Surrogate-model predictions

We ran estimated HSE06 on interstitial Co next to interstitial Co in alpha-SnO (P4/nmm) and found that its association energy for neutral pair from neutral constituents (positive if bound) is -0.02 eV.

We ran ML-estimated HSE06 on the gallium-boron pair (Ga_{Si}–B_{Si}) in sinoite (Si2N2O) (remark: shallow levels aren't counted) and found that its (0/+) charge transition level above the VBM is 0.25 eV.

When the nitrogen-phosphorus pair (N_{i}–P_{W}) in 2H-WSe2 is calculated with estimated HSE06, the association energy for P_{W}⁻ + N_{i}⁺ -> (P_{W}-N_{i})⁰ (positive if bound) is 1.24 eV.

We ran ML-predicted HSE06 on the hydrogen-beryllium pair (H_{i}–Be_{i}) in hafnon (HfSiO4) and found that its association energy for Be_{i}²⁻ + H_{i}⁻ -> (Be_{i}-H_{i})³⁻ (positive if bound) is 0.07 eV.

We ran ML-predicted HSE06 on the fluorine-carbon pair (F_{i}–C_{Zr}) in monoclinic ZrO2 (remark: shallow levels aren't counted) and found that its (0/+) charge transition level above the VBM is 0.86 eV.

When Cl on N's site next to Cl on N's site in wurtzite GaN (P63mc) is calculated with surrogate HSE06 (remark: shallow levels aren't counted), the (2+/4+) charge transition level below the CBM is 1.06 eV.

We ran surrogate HSE06 on the potassium-silicon pair (K_{i}–Si_{N}) in β-Si3N4 and found that its association energy for Si_{N}⁻ + K_{i}⁻ -> (Si_{N}-K_{i})²⁻ (positive if bound) is 0.53 eV.

When v_{Al}-mediated Ga_{Al} diffusion in AlAs (F-43m, cubic) (zinc-blende, q=-3) is calculated with ML-r²SCAN, the migration barrier is 1.97 eV.

When Ca on Al's site next to In on Al's site in alpha-Al2O3 (R-3c) is calculated with ML-estimated HSE06 (remark: shallow levels aren't counted), the (3-/-) charge transition level above the VBM is 8 eV.

We ran ML-HSE06 on a pair made of a B substitutional and a Mn substitutional in diamond (C) and found that its association energy for n-type limit, EF = Ec (positive if bound) is -0.71 eV.

We ran surrogate r²SCAN on I migration by the vacancy mechanism in La2O3 (P-3m1) (hexagonal, on O's site, paired with a vacancy of O, charge +3) and found that its migration barrier is 1.94 eV.

When the lithium-rhenium pair (Li_{i}–Re_{In}) in bixbyite In2O3 (Ia-3, cubic) is calculated with ML-estimated HSE06 (remark: shallow levels aren't counted), the (+/2+) charge transition level above the VBM is 2.46 eV.

When Cd on W's site next to interstitial Mn in 2H-WS2 (P63/mmc) is calculated with ML-predicted HSE06, the association energy for Cd_{W}⁻ + Mn_{i}²⁺ -> (Cd_{W}-Mn_{i})⁺ (positive if bound) is 1.74 eV.

When the magnesium-silver pair (Mg_{Zn}–Ag_{Zn}) in sphalerite ZnSe is calculated with ML-predicted HSE06, the association energy for n-type limit, EF = Ec (positive if bound) is 0.07 eV.

We ran ML-predicted HSE06 on the yttrium-manganese pair (Y_{Al}–Mn_{Al}) in 2H-AlN and found that its association energy for Mn_{Al}⁰ + Y_{Al}⁰ -> (Mn_{Al}-Y_{Al})⁰ (positive if bound) is 0.21 eV.

When the selenium-lanthanum pair (Se_{S}–La_{Mo}) in molybdenite (MoS2) (P63/mmc, hexagonal) is calculated with ML-HSE06, the association energy for La_{Mo}⁺ + Se_{S}⁰ -> (La_{Mo}-Se_{S})⁺ (positive if bound) is 0.12 eV.

We ran ML-HSE06 on interstitial O next to interstitial vanadium (V, which isn't a vacancy) in diamond cubic Si (Fd-3m) and found that its association energy for n-type limit, EF = Ec (positive if bound) is 0.66 eV.

We ran estimated HSE06 on the lithium-carbon pair (Li_{i}–C_{Si}) in low quartz (SiO2) and found that its association energy for C_{Si}⁰ + Li_{i}⁻ + e⁻ -> (C_{Si}-Li_{i})²⁻ (positive if bound) is 2.4 eV.

When v_{Be}-mediated Fe_{Be} diffusion in BeO (P63mc, hexagonal) (wurtzite, q=0) is calculated with ML-predicted HSE06, the migration barrier is 2.53 eV.

We ran surrogate r²SCAN on v_{Ca}-mediated Be_{Ca} diffusion in CaF2 (Fm-3m, cubic) (fluorite-type, q=-2) and found that its migration barrier is 1.38 eV.

When the tantalum-manganese pair (Ta_{In}–Mn_{In}) in ZB InP is calculated with ML-estimated HSE06 (remark: shallow levels aren't counted), the (0/+) charge transition level above the VBM is 1.16 eV.

We ran surrogate HSE06 on the oxygen-indium pair (O_{i}–In_{Zn}) in zinc blende ZnS (remark: shallow levels aren't counted) and found that its (-/+) charge transition level above the VBM is 1.41 eV.

When Mg on Zn's site next to N on O's site in wurtzite ZnO (P63mc) is calculated with ML-estimated HSE06, the association energy for Mg_{Zn}⁰ + N_{O}⁻ -> (Mg_{Zn}-N_{O})⁻ (positive if bound) is -0.16 eV.

We ran ML-estimated r²SCAN on Co_{i} migration in SiC (P63mc, hexagonal) (4H, q=+1) and found that its migration barrier is 2.21 eV.

When a vanadium interstitial defect complexed with a missing oxygen atom in monoclinic HfO2 is calculated with estimated HSE06 (remark: shallow levels aren't counted), the (3+/4+) charge transition level above the VBM is 2.45 eV.

When the titanium-cadmium pair (Ti_{Al}–Cd_{Al}) in rhombohedral AlLaO3 is calculated with ML-estimated HSE06, the association energy for Cd_{Al}⁻ + Ti_{Al}⁺ -> (Cd_{Al}-Ti_{Al})⁰ (positive if bound) is 0.27 eV.

When the fluorine-carbon pair (F_{i}–C_{Ti}) in anatase TiO2 is calculated with surrogate HSE06, the association energy for neutral pair from neutral constituents (positive if bound) is 0.77 eV.

When the chlorine-scandium pair (Cl_{i}–Sc_{B}) in h-BN (P63/mmc, hexagonal) is calculated with estimated HSE06, the association energy for Sc_{B}⁰ + Cl_{i}⁺ -> (Sc_{B}-Cl_{i})⁺ (positive if bound) is 1.1 eV.

We ran ML-estimated HSE06 on the zinc-beryllium pair (Zn_{Sn}–Be_{Sn}) in tetragonal rutile SnO2 (remark: shallow levels aren't counted) and found that its (2-/-) charge transition level above the VBM is 1.58 eV.

When Zn on Y's site next to interstitial C in cubic Y2O3 (Ia-3) is calculated with ML-HSE06, the association energy for Zn_{Y}⁻ + C_{i}⁴⁺ -> (Zn_{Y}-C_{i})³⁺ (positive if bound) is 2.84 eV.

When the nickel-barium pair (Ni_{i}–Ba_{Cu}) in cuprite Cu2O is calculated with ML-estimated HSE06, the association energy for EF = Ev + Eg/2 (positive if bound) is 0.06 eV.

We ran ML-HSE06 on the germanium-calcium pair (Ge_{Zn}–Ca_{In}) in ZnGaInO4 (P2/m, monoclinic) (ordered alloy) and found that its association energy for Ca_{In}⁻ + Ge_{Zn}²⁺ -> (Ca_{In}-Ge_{Zn})⁺ (positive if bound) is 0.67 eV.